crystal & space group & theory & Poisson ratio (ν) \\
\hline
orthorhombic Ta$_3$Ni$_4$Pt$_2$ & Pbcm, no. 57 & ML-DFT (r2SCAN) & 0.34 \\
trigonal Rh$_2$Zr$_2$Sn & P$\bar{3}$m1, no. 164 & ML-DFT (r2SCAN) & 0.36 \\